1. TaNbCoO₆ (space group Cmmm): ML-r²SCAN+U electron effective mass 1.59 electron masses
2. InAsSe₃S (space group P1): ML-r²SCAN+rVV10 electron effective mass 0.72 electron masses
3. Rb₃Mn₂I₂Br₅ (space group I4/mmm): ML-r²SCAN+U+rVV10 electron effective mass 0.82 electron masses
4. PbBiF₇ (space group P2₁): ML-r2SCAN meta-GGA electron effective mass 0.92 electron masses
5. Cu3NbO4 (space group F222): ML-r2SCAN meta-GGA electron effective mass 1.00 electron masses
6. Ag₃TaF₈ (space group I4₁32): ML-r²SCAN+rVV10 electron effective mass 0.64 electron masses
7. Si7H15MnN2O4 (space group C2/c): ML-r²SCAN+rVV10 electron effective mass 7.2 electron masses
8. BaCu2SnS4 (space group P3121): ML-HSE06 with spin-orbit coupling where it matters, over all directions electron effective mass 0.232 electron masses
9. BaNpTiO6 (space group P-31c): ML-r²SCAN+U electron effective mass 17.8 electron masses
10. Li₂SnGeSe₄ (space group Cm): ML-r2SCAN meta-GGA electron effective mass 0.46 electron masses
11. Li₃Mn₃Ti₂O₁₀ (space group C2/m): ML-r²SCAN+U electron effective mass 2.45 electron masses
12. Zr₂WO₇ (space group P2₁/c): ML-r²SCAN+rVV10 electron effective mass 1.88 electron masses
13. Zr₂H₄Cl₅NaO₆ (space group C2/c): ML-r²SCAN+rVV10 electron effective mass 12.6 electron masses
14. CdSnPbF₆ (space group P1̄): ML-r2SCAN meta-GGA electron effective mass 0.94 electron masses
15. Rb3Li4TlSn4S12 (space group C2/m): ML-r²SCAN+rVV10 electron effective mass 1.15 electron masses
16. Cs4Rb3KBr8 (space group R-3m): ML-r²SCAN+rVV10 electron effective mass 0.38 electron masses
17. Rb₄FeMoBr₂F₈ (space group I4/mmm): ML-r²SCAN+U electron effective mass 26.4 electron masses
18. Sn2P2Se6 (space group Immm): ML-r2SCAN meta-GGA electron effective mass 0.43 electron masses
19. KRbPdS2 (space group Imm2): ML-r²SCAN+rVV10 electron effective mass 0.91 electron masses
20. Sr₂AuO₂Cl (space group R3̄m): ML-r2SCAN meta-GGA electron effective mass 0.82 electron masses
21. CaBe₃O₄ (space group P6̄2c): ML-r2SCAN meta-GGA electron effective mass 0.61 electron masses
22. Rb₂PbUSe₄ (space group P2/m): ML-r²SCAN+rVV10 electron effective mass 6.2 electron masses
23. InAg₄RhF₁₀ (space group P2₁): ML-r2SCAN meta-GGA electron effective mass 0.57 electron masses
24. Ba3Ca3P2Te4 (space group P-62m): ML-r²SCAN+rVV10 electron effective mass 0.42 electron masses